Machine-learning estimates, not calculations

| Formula | Space group | System | Method | Remark | Result |
|---|---|---|---|---|---|
| 2H-MoS2 | P63/mmc | B on Mo's site next to C on S's site | ML-predicted HSE06 | - | pairing energy (isolated defects minus complex) for (B<sub>Mo</sub>–C<sub>S</sub>)[1+] formed from B<sub>Mo</sub>[0] + C<sub>S</sub>[0] + h⁺ 1.13 eV |
| diamond (C) | - | defect pair of a potassium substitutional and a carbon interstitial | ML-HSE06 | - | pairing energy (isolated defects minus complex) for p-type limit, E<sub>F</sub> = E<sub>v</sub> 4.62 eV |
| bixbyite In<sub>2</sub>O<sub>3</sub> | - | defect pair of nitrogen replacing oxygen and scandium replacing indium | surrogate HSE06 | - | pairing energy (isolated defects minus complex) for (N<sub>O</sub>–Sc<sub>In</sub>)[0] formed from N<sub>O</sub>[0] + Sc<sub>In</sub>[0] -0.06 eV |
| orthorhombic HfO<sub>2</sub> | Pca2<sub>1</sub> | defect pair of lithium replacing hafnium and the beryllium interstitial | ML-HSE06 | - | pairing energy (isolated defects minus complex) for (Li<sub>Hf</sub>–Be<sub>i</sub>)[2+] formed from Li<sub>Hf</sub>[0] + Be<sub>i</sub>[2+] 1.01 eV |
| Ga2O3 | C2/m | Zn migration by the vacancy mechanism, β-phase, on Ga's site, paired with a vacancy of Ga, charge -3 | ML-predicted r2SCAN | - | migration barrier 2.09 eV |
| InGaZnO4 | P2/m | Ca on In's site next to Li on Zn's site, an ordered alloy | ML-HSE06 | shallow levels aren't counted | (1-/2-) CTL above the VBM 1.14 eV |
| tetragonal GeO<sub>2</sub> | P4<sub>2</sub>/mnm | migration of the boron interstitial, rutile, triply positive | ML-r2SCAN | - | migration barrier 1.04 eV |
| HfSiO4 | I41/amd | Lu migration by the interstitial mechanism, zircon-type, charge +1 | estimated r2SCAN | - | migration barrier 0.37 eV |
| monoclinic HfO<sub>4</sub>Zr | Pc | defect pair of tungsten replacing zirconium and a vacant zirconium site, an ordered alloy | ML-predicted HSE06 | shallow levels aren't counted | (4-/5-) CTL above the VBM 5.31 eV |
| monoclinic ZrO2 | P21/c | N on O's site next to interstitial Cl | ML-predicted HSE06 | - | pairing energy (isolated defects minus complex) for (N<sub>O</sub>–Cl<sub>i</sub>)[4+] formed from N<sub>O</sub>[3+] + Cl<sub>i</sub>[1+] 0.86 eV |
| zinc blende CdTe | F-43m | defect pair of carbon replacing tellurium and iron replacing cadmium | ML-HSE06 | - | pairing energy (isolated defects minus complex) for (C<sub>Te</sub>–Fe<sub>Cd</sub>)[1-] formed from C<sub>Te</sub>[2-] + Fe<sub>Cd</sub>[1+] 0.75 eV |
| hexagonal N<sub>4</sub>Si<sub>3</sub> | P6<sub>3</sub>/m | migration of the titanium interstitial, β-phase, singly positive | ML-estimated r2SCAN | - | migration barrier 0.83 eV |